Estimates, from a fitted model

Columns: ML-estimated E_g [electronvolts]; ML-estimated thermal conductivity k [W/(cm K)]; ML-estimated Debye temperature [K]
EuCu₂TbSe₄ (No. 40): 1.42 0.010 217
K₄MgO₃: 3.33 0.022 323
Nd₃ErBi₄Te₄Se₈: 0.36 0.0060 182
NiMg5S6: 2.35 0.028 464
Cs3Sb1.03Bi0.97F9 (P321): 4.43 0.0045 171
Al₀.₁₇In₀.₈₃P: 1.81 0.11 321
Cr₀.₈₅TmFe₀.₁₅O₃: 2.54 0.034 512
Rb₂Pt(BrO₃)₆: 2.73 0.012 211
Zn₀.₁Mn₂.₉O₄: 2.18 0.044 491
LiB₃(ClO₂)₂: 7.34 0.034 383
Al₀.₁Zn₀.₉S (No. 227): 3.44 0.052 344
Tl₃AlS₃: 1.88 0.0054 138
K₂HgPd₂Se₆: 1.40 0.009 160
Li₆Zr₂Se₇: 1.74 0.016 278
RbGeH2I: 3.86 0.009 130
Bi₂Mg₀.₇₅Mn₀.₂₅O₆: 1.72 0.062 378